Surrogate-model predictions

[ML-estimated HSE06] 4H-SiC, In on C's site next to Sc on Si's site: binding energy when E_F lies at the valence band's top = 1.81 eV
[ML-predicted HSE06] alpha-Al2O3, Te_O-V_Al complex: binding energy (attraction positive) for Te_O(0) + v_Al(-3) → Te_O–v_Al(-3) = 1.54 eV
[estimated HSE06] wurtzite GaN (space group P63mc), Hf occupying one Ga site adjacent to the As-on-N substitution: binding energy evaluated at the conduction band's bottom = -0.17 eV
[ML-estimated HSE06] monoclinic HfO2 (space group P21/c), nearest-neighbor pair of a Ta atom occupying a Hf site and substitutional Be on the Hf sublattice: binding energy (positive if they attract) (Fermi level at the host's own trapped hole's level) = -0.02 eV
[surrogate HSE06] baddeleyite (ZrO2), complex of Ca substituting for Zr and Si on the O site: binding energy evaluated at the conduction band's bottom = -0.87 eV
[estimated HSE06] wurtzite AlN, I on N's site next to interstitial Na: binding energy for E_F pinned at the conduction band's bottom = 1.08 eV
[surrogate HSE06] diamond cubic Si (space group Fd-3m), B on Si's site next to interstitial vanadium (V, which isn't a vacancy): binding energy ((B_Si–vanadium_i)[1+] from B_Si[1-] + vanadium_i[2+], isolated defects minus complex) = 0.96 eV